Values estimated by a neural network for materials that may not exist (not calculations):

monolayer Bi2Se3 on Mo(100) by ML-r2SCAN+rVV10 => rigid work of separation 5.1 J/m2
ML GeS in contact with 1T-TaSe₂ by ML-r2SCAN+rVV10 => rigid work of separation 0.3 J/m2
ML GaS in contact with Cu(100) by ML-r2SCAN+rVV10 => rigid work of separation 0.7 J/m2
ML MoSi₂N₄ in contact with Al(111) by ML-r2SCAN+rVV10 => rigid work of separation 0.3 J/m2
ML α-In₂Se₃ (tetrahedral In down) in contact with WSi₂(110) by ML-r2SCAN+rVV10 => rigid work of separation 1.7 J/m2
ML SnS in contact with Ni(111) by ML-r2SCAN+rVV10 => rigid work of separation 1.7 J/m2
ML MoSi₂N₄ in contact with NiAl(110) by ML-r2SCAN+rVV10 => rigid work of separation 0.3 J/m2
monolayer GaSe on Td-MoTe2 by ML-r2SCAN+rVV10 => rigid work of separation 0.2 J/m2